Estimates for ideal, clean interfaces

[estimated r2SCAN+rVV10] Ba2ZrO4(110) [I4/mmm] grown on RbTmO2(0001) [R-3m]: work of separation = 0.23 J/m^2
[estimated r2SCAN+rVV10] HoRh(110) [Pm-3m] grown on TaAs2(20-1) [C2/m]: work of separation = 2.73 J/m^2
[estimated r2SCAN+rVV10] Tm(10-11) [P63/mmc] grown on NiSi(111) [Pnma]: work of separation = 3.75 J/m^2
[estimated r2SCAN+rVV10] P4/nmm Ta2Se(001) on P63/mmc PtSb(10-10): work of separation = 0.47 J/m^2
[estimated r2SCAN+rVV10] MgSc2S4(100) [Fd-3m] grown on HfZrO4(001) [P-1] [baddeleyite (001)]: work of separation = 1.5 J/m^2
[estimated r2SCAN+rVV10] Mo(100) [Im-3m] grown on Ir4Si5(10-1) [P21/m]: work of separation = 4.15 J/m^2
[estimated r2SCAN+rVV10] Hf5Ge3(10-10) [P63/mcm] grown on CaZrO3(100) [Pnma] (remark: this method failed a lab check: work of separation): work of separation = 2.44 J/m^2
[estimated r2SCAN+rVV10] Nb3Sn(111) [Pm-3n] grown on Er2O2Se(0001) [P-3m1] (remark: this method failed a lab check: work of separation): work of separation = 2.02 J/m^2
[estimated r2SCAN+rVV10] V6Si5(010) [Ibam] grown on NbIr(101) [P4/mmm]: work of separation = 4.5 J/m^2
[estimated r2SCAN+rVV10] I4/m Ti4O5(100) on Cmc21 Rb2Se3(110) (remark: this method failed a lab check: work of separation): work of separation = 1.24 J/m^2
[estimated r2SCAN+rVV10] Pd4Se(100) [P-421c] grown on AlGaAs2(112) [P-4m2] [zincblende (110)] (remark: this method failed a lab check: work of separation): work of separation = 2.35 J/m^2
[estimated r2SCAN+rVV10] Zr3AlN(010) [Cmcm] grown on SrCN2(01-12) [R-3m] (remark: this method failed a lab check: work of separation): work of separation = 1.19 J/m^2
[estimated r2SCAN+rVV10] Pm-3m SrMg(110) on Fd-3m Ge(100) (remark: this method failed a lab check: work of separation): work of separation = 2.12 J/m^2
[estimated r2SCAN+rVV10] R-3m PtCoO2(01-12) on R-3m RbLuSe2(0001) (remark: this method failed a lab check: work of separation): work of separation = 0.47 J/m^2
[estimated r2SCAN+rVV10] P63/mmc V2AlC(10-10) on Fm-3m Cu(110): work of separation = 2.29 J/m^2
[estimated r2SCAN+rVV10] LaPt2(110) [Fd-3m] grown on LaScO3(100) [Pnma] (remark: this method failed a lab check: work of separation): work of separation = 1.64 J/m^2